Estimates, from a fitted model

# ML-estimated average atomic volume [Å³]; ML-estimated bulk modulus [GPa]; ML-estimated formation energy [eV/atom]
I4Na4O3Sn4 [P2_1/c]: 28 20.3 -1.2
As4Ga2Pb4S13: 24 30.7 -0.44
Ti8Fe2Mn: 15.3 133 -0.14
Cu0.99Co0.01CSI0.01N: 17.1 39.1 0.16
ClF8OSb: 15.2 10.5 -1.5
Fe3In0.04Sn0.96 [P63/mmc]: 14.0 107 -0.01
C4ErRh: 12.6 134 -0.17
InP3Si: 20 72 -0.25